Estimates, from a fitted model

ML-estimated band gap E_g [eV]:
ErLiPb₃S₁₀Sb₂ 1.49
AgCsEr₂Te₄ 1.29
AgKS₃Sn 2.21
GdISe 2.96
Li₂Se₄SnSr 2.25
InP₀.₇₅As₀.₂₅ [#216] 1.14
O₈Pb₂STe 3.94
Cs₂TeBr₅.₉₈I₀.₀₂ 2.19
NaCo₀.₈Fe₀.₂S₂ [#166] 0.83
Se₀.₄₈Te₀.₅₂ 0.94
ZnIn2Se1.4Te2.6 1.50
O₆Pr₂W [#19] 3.60
Ni0.25Sb0.75S2 [Pa-3] 0.98
PBr₀.₉₆Cl₀.₀₄O 3.88
Sn₀.₈₈Ge₀.₁₂Te 0.27
BaTiN2 1.64
Mg₀.₁Ba₀.₉O 4.18
Zn2GeS0.75O3.25 [Pnma] 3.98
BiSCl0.96I0.04 [Pnma] 1.87
In₄ORuSe₆ 1.11
CuSe0.3O0.7 1.47
S₆ScSr₃Y 2.60
Cl₃Ho₃MoO₆ 3.15
As₄CrGa₇Sb₄ 0.60